cobalt aluminide (110) on quartz-type silica(0001)
functional: ML-r2SCAN+rVV10
remark: this method failed a lab check
separation work: 0.25 J/m²

nickel monoaluminide (110) on molybdenum monocarbide (10$\bar{1}$1)
functional: ML-r2SCAN+rVV10
remark: this method failed a lab check
separation work: 3.22 J/m²

zinc(0001) on pentamolybdenum trisilicide (101)
functional: ML-r2SCAN+rVV10
remark: this method failed a lab check
separation work: 2.54 J/m²

gallium(010) on yttrium orthosilicate ($\bar{1}$11)
functional: ML-r2SCAN+rVV10
remark: this method failed a lab check
separation work: 0.91 J/m²